zinc(0001)/tin dioxide (110) (rutile structure) was studied in ML-r²SCAN+rVV10 with HSE06 band edges, where its n-type barrier height equals -0.43 eV. Within ML-r²SCAN+rVV10 with HSE06 band edges, strontium(111)/zinc fluoride (100) (rutile structure) is found to have an n-type barrier height of 0.39 eV.